Approximate values from a learned model for materials that may not exist.

Q: What does ML-hybrid DFT (HSE06) give for Cl on S's site in Rb2Ag4S3 in C2/m (remark: further charges may be stable)?
A: The trap level Et − Ev (+/0) is 0.9 eV.

Task: estimate the ML-DFT (r2SCAN) result for the (331) surface of Zn4MoN4 in P-43m.
Answer: work function φ 4.1 eV

Q: What does ML-DFT (r2SCAN) give for orthorhombic ThCs5F9 in Cmc2_1, No. 36?
A: The electron effective mass is 0.5 m_0.

Q: What does ML-DFT (r2SCAN) give for crystalline Ag3WN4 on amorphous Al2O3 with 2 O/nm² between them (remark: a learned potential made the glass; this method failed a lab check)?
A: The gate electrode EWF is 4.5 eV.